crystal & space group & system & method & remark & transition level below conduction band (0/-1) [eV] \\
\hline
silver aluminum sulfide & I4̄2d, no. 122 & interstitial aluminum (Alᵢ) & ML-r2SCAN with HSE06 band edges & further charges may be stable & 0.46 \\